Estimates from a network trained on simulations for possibly hypothetical materials.

We ran ML-HSE06 on PaKRb2F8 (space group I-4m2) and found that its estimated band-gap energy is 6.8 eV.

When AgBi(SO4)2 (space group I-4) is calculated with ML-r2SCAN, the clamped-ion dielectric permittivity ε(∞) is 4.0.

We ran ML-r2SCAN+rVV10 on P-62m CaAgP(10-10) on P63/mmc K3As(0001) (remark: this method failed a lab check) and found that its separation work is 0.9 J m-2.

We ran ML-r2SCAN+D3 on amorphous As17Si14Se57Te12 (remark: a learned potential made the glass) and found that its estimated bandgap without tail states is 1.7 eV.

When bilayer NbCoTe2 is calculated with ML-r2SCAN+rVV10 (remark: this method failed a lab check), the interfacial work of separation is 0.37 J m-2.

When amorphous Sb35Te54As11 is calculated with ML-r2SCAN (remark: a learned potential made the glass), the static dielectric constant is 42.

When a (001)-oriented AgDyS2O8 surface (space group C2/m) is calculated with ML-r2SCAN (remark: 4f levels left out), the IP is 6.1 eV.

We ran ML-r2SCAN on largely disordered AlCa on amorphous HfSiO4 (remark: a learned potential made the glass) and found that its unrelaxed work of separation is 2.5 J m-2.

We ran ML-r2SCAN on the (321) surface of Hf2Ge (space group I4/mcm) and found that its specific surface energy is 2.2 J m-2.

We ran ML-r2SCAN on a (100)-oriented Li2O surface (space group P43212) and found that its IP is 3.8 eV.

When Al (110)/BiOBr monolayer is calculated with ML-r2SCAN+rVV10 with HSE06 band edges (remark: this method failed a lab check), the n-SBH is -0.5 eV.

We ran ML-r2SCAN on InZn2KS4 (space group I-42m) and found that its total (electronic + ionic) dielectric constant is 9.